Neural-network predictions for real and hypothetical materials (not first-principles results).

ML-r²SCAN+rVV10 run on BaHgTe₂ (0 0 1) (space group P2₁/c, No. 14) finished: E_vac − E_VBM = 4.84 eV